| Crystal | Space group | Case | Theory | Energy of formation [eV] |
|---|---|---|---|---|
| La3CrTbO6S3 | P63/m, #176 | neutral vacancy on the oxygen sublattice, O-rich | ML-DFT (r2SCAN) | 4.18 |
| ScHf6C | C2/c | neutral Sc vacancy, Sc-rich | ML-DFT (PBEsol) | 2.96 |
| AgRhSe2 | P63/mmc | neutral Rh vacancy, Rh-rich | ML-DFT (r2SCAN) | 2.72 |
| Er11Mn2AlIn6Si5 | R3 | neutral Si vacancy, Si-rich | ML-DFT (r2SCAN) | 2.15 |
| TmAlSe3 | Ama2, #40 | neutral vacancy on the selenium sublattice, Se-rich | ML-HSE06+D3 | 3.60 |
| Al2Hf5N3 | R-3m, #166 | neutral vacancy on the aluminum sublattice, Al-rich | ML-DFT (r2SCAN) | 3.31 |
| Ti6Mn9Zn5Se3S2 | Immm, #71 | neutral vacancy on the zinc sublattice, Zn-rich | ML-DFT (r2SCAN) | 1.16 |
| ordered Mn7Zn0.5Mg0.5 | P4/mmm, #123 | neutral vacancy on the magnesium sublattice, Mg-rich | ML-DFT (r2SCAN) | 1.54 |
| IrPdP | P4/nmm, #129 | neutral vacancy on the palladium sublattice, Pd-rich | ML-DFT (r2SCAN) | 0.83 |
| InSbS4 | P4mm, #99 | neutral vacancy on the sulfur sublattice, S-rich | ML-DFT (r2SCAN) | 0.52 |
| Zr2Be2Te | P-6m2, #187 | neutral vacancy on the zirconium sublattice, Zr-rich | ML-DFT (r2SCAN) | 3.15 |
| NaHf2TiN5 | P-1 | neutral N vacancy, N-rich | ML-DFT (r2SCAN) | 0.27 |
| Nb7AlCo2 | P4/mmm, #123 | neutral vacancy on the niobium sublattice, Nb-rich | ML-DFT (r2SCAN) | 2.29 |
| CaAlNbO5 | C2/c | neutral Al vacancy, Al-rich | ML-DFT (r2SCAN) | 11.45 |
| CsLuP2Se7 | C2, #5 | neutral vacancy on the phosphorus sublattice, P-rich | ML-r2SCAN+rVV10 | 2.15 |
| Ca3N2 | I4/m, #87 | neutral vacancy on the nitrogen sublattice, N-rich | ML-DFT (r2SCAN) | 2.50 |
| Ag2InBSe4 | I-4 | neutral Ag vacancy, Ag-rich | ML-DFT (r2SCAN) | 0.40 |
| CaMgAu4O8 | I-4, #82 | neutral vacancy on the oxygen sublattice, O-rich | ML-DFT (r2SCAN) | 2.00 |
| LiMg2InTe4 | I-42m, #121 | neutral vacancy on the tellurium sublattice, Te-rich | ML-r2SCAN+rVV10 | 2.78 |
| KCd2Ge2 | I4/mmm, #139 | neutral vacancy on the cadmium sublattice, Cd-rich | ML-DFT (r2SCAN) | 0.73 |
| Mn3Te2AsSe2 | P-4m2, #115 | neutral vacancy on the manganese sublattice, Mn-rich | ML-DFT (r2SCAN) | 1.72 |
| Sc3SiN | Cmcm, #63 | neutral vacancy on the nitrogen sublattice, N-rich | ML-DFT (r2SCAN) | 4.73 |
| ordered In0.75Ga0.25As | P-43m, #215 | neutral vacancy on the gallium sublattice, Ga-rich | ML-r2SCAN+rVV10 | 3.65 |
| La4MgMn | F-43m, #216 | neutral vacancy on the magnesium sublattice, Mg-rich | ML-DFT (r2SCAN) | 1.26 |